According to ML-r2SCAN+rVV10 shifted to the HSE06 gap, elpasolite Cs₂NaErCl₆ has an optical constant n at 589 nm of 1.7.
At the ML-r2SCAN+rVV10 shifted to the HSE06 gap level, KNbCl₄ (Cmcm) shows an optical constant n at 589 nm of 2.1.
At the ML-r2SCAN+rVV10 shifted to the HSE06 gap level, CsRbNaAs (P-3m1) shows an optical constant n at 589 nm of 3.0.
At the ML-r2SCAN shifted to the HSE06 gap level, La₂AgAlO₅ (Cmc2₁) shows an optical constant n at 589 nm of 2.1.